Learned estimates of DFT results for materials that may not exist (not simulated directly):

## Na3SrMg3AlF14 in Cc
ML-hybrid DFT (HSE06) results
optical dielectric constant: 1.93